K2HgO2 (I4/mmm); ML-DFT-r2SCAN; electron effective mass m* 1.25 m_0
Al(100)/1L WSSe (Se side down) contact; ML-r2SCAN+rVV10 with HSE06 band edges (remark: this method failed a lab check); electron barrier height 1.07 eV
KRbTi4Ga2O12 (Cmcm); ML-DFT-r2SCAN; formation energy per atom -2.84 eV per atom
(11-1) Ca4TeSe3 surface (P2/c); ML-r2SCAN+rVV10; surface energy per unit area 0.52 J/m2
sodium ferrate(V) (P2/c), 300 K; ML-DFT-r2SCAN; lattice thermal conductivity without isotope scattering 3.6 W/(m·K)
SnSe2(0001) [P-3m1] on NiCl2(0001) [R-3m]; ML-r2SCAN+rVV10 (remark: this method failed a lab check); separation work 0.21 J/m2
SrCaBiF (P4/nmm), F vacancy (VF), Δμ at the growth limit of lowest defect ΔHf; ML-r2SCAN+rVV10 with HSE06 band edges (remark: further charges may be stable); formation energy ΔEf with the Fermi level at the center of the bandgap 0.45 eV
HgAsP (P-1); ML-r2SCAN+rVV10; modulus of rigidity 14.1 GPa
amorphous barium hafnium titanium tungsten oxide (Ba0.41Hf0.25Ti0.19W0.15O1.74); ML-DFT-r2SCAN (remark: a learned potential made the glass); static dielectric constant 14.2
(10-14) PtS2O7 surface (R-3m); ML-r2SCAN+rVV10; E_vac − E_VBM 7.23 eV
amorphous Si85Hf8Cr7 oxide; ML-r2SCAN with HSE06's shift (remark: a learned potential made the glass; this method failed a lab check); predicted Tauc-plot optical bandgap 5.42 eV
amorphous Si63Al21Zr9Ca7 oxide; ML-DFT-r2SCAN (remark: a learned potential made the glass); static dielectric constant 5.96
P2/c InNbO4(110) on F-43m ZnTe(111)B, fit 2; ML-r2SCAN+rVV10 (remark: this method failed a lab check); separation work 0.72 J/m2
AgAc3Se5 (C2/c); ML-r2SCAN+rVV10; electron effective mass m* 0.65 m_0
amorphous Ge35Sb13Se16S36; ML-r2SCAN+rVV10 (remark: a learned potential made the glass); ΔE_form -0.15 eV per atom
a-Al2O3 covered by Pb3Co, with 4.5 O/nm² at the interface; ML-DFT-r2SCAN (remark: a learned potential made the glass); work per unit area to separate the interface without relaxation 1.69 J/m2